This document contains no calculations or measurements, only machine-learned estimates of what each named method would give. Some random noise has been added.

For a system consisting of the Se3MgV cluster in silicon (remark: all defects neutral), the ML-predicted HSE06 total vacancy-dopant binding energy is 9.8 eV.
Using ML-predicted HSE06, we find that the neutral-state binding energy for P on the Si sublattice adjacent to one Co atom in place of a host Si atom in SiGe, ordered as zinc blende (the real alloy is random) is about 1.5 eV.
Within the ML-predicted HSE06 approximation, the defect-pair binding energy (all species neutral, positive for attraction) for a defect pair in SiGe, ordered as zinc blende (the real alloy is random) with Al at an interstitial site next to a single Sb atom replacing Ge takes the value about 0.6 eV.
What does ML-predicted HSE06 give for the total cluster binding energy of the Ga2BV cluster in Ge (remark: all defects neutral)? 1.13 eV.
In the ML-predicted HSE06 description of the Zn_i defect added to a vacancy whose nearest neighbours include one Se in Si (Fd-3m) (remark: all defects neutral), the incremental interstitial binding energy is about 4.83 eV.
Going by ML-predicted HSE06, the total neutral-cluster binding energy for a complex of one vacancy and two Sb and two B on adjoining lattice sites in Si (Fd-3m) should be 4.5 eV.
Method: ML-predicted HSE06; property: binding energy; structure: Na occupying one Ge site immediately neighbouring As substituting for Si in SiGe, ordered as zinc blende (the real alloy is random) (remark: all defects neutral); value: 2.2 eV.
Note on a single Cd atom replacing Ge as a nearest neighbour of Pt at an interstitial site in SiGe (F-43m) (remark: all defects neutral): pairwise binding energy with ML-predicted HSE06 is about 2.0 eV.
System: Be at a site normally held by Si in the first coordination shell of substitutional Zr in silicon; functional: ML-predicted HSE06; binding energy (energy released when two neutral defects form a neutral pair): 1.4 eV.
The ML-predicted HSE06 value of the neutral-pair binding energy (positive when the pair is more stable than its separate neutral parts) for germanium containing substitutional Ba and N substituting for Ge as nearest neighbours is 2.8 eV.
What does ML-predicted HSE06 give for the complex binding energy (sum of the two neutral formation energies minus that of the neutral pair) of the nearest-neighbour configuration of Sr on a host lattice site and a single Na interstitial in silicon? 2.1 eV.
In the ML-predicted HSE06 description of a pair of adjacent defects in germanium comprising one Sb atom in place of a host Ge atom and an interstitial Ru atom, the pair binding energy (neutral charge states, negative if unbound) is about 0.5 eV.
As for the first-neighbour pair formed by substitutional Zr on the Ge site and interstitial Li in Ge (Fd-3m), the pair binding strength (energy by which the neutral pair lies below its separate neutral constituents) with ML-predicted HSE06 comes out at about 0.97 eV.
For the binding energy (energy released when two neutral defects form a neutral pair) for Ge with one W atom in an interstitial position sitting right next to Li at a site normally held by Ge, the ML-predicted HSE06 value is about 2.32 eV.
Evaluating the trapping energy (energy released when the neutral cluster binds one more neutral interstitial) for the complex formed when the Fe interstitial joins a vacancy with two Zn on neighbouring lattice sites in germanium with ML-predicted HSE06 gives 2.00 eV.
With the ML-predicted HSE06 functional, the pair binding energy (neutral charge states, negative if unbound) for the nearest-neighbour pair of Hf on the Ge sublattice and one O atom in an interstitial position in SiGe works out to about 2.3 eV.
The predicted binding energy (neutral pair relative to its separate neutral parts, positive if bound) for silicon containing the Ni interstitial and a single Co interstitial as nearest neighbours, using ML-predicted HSE06, is about 1.2 eV.
